* Ga3C2N in Immm: ML-r2SCAN (remark: without LO-TO splitting) highest optical phonon frequency at Γ 1141 cm-1
* CsSnBi in C222_1: ML-r2SCAN+rVV10, quasi-harmonic to first order α_V/3 at room temperature (r2SCAN) 26.7 10⁻⁶/K
* VFe2SiNi4 in P-43n: ML-r2SCAN, quasi-harmonic to first order α_V/3 at room temperature (r2SCAN) 11.4 10⁻⁶/K
* melt-quenched amorphous Bi33Se67: ML-r2SCAN+rVV10 (remark: a learned potential made the glass) energy of formation -0.22 eV per atom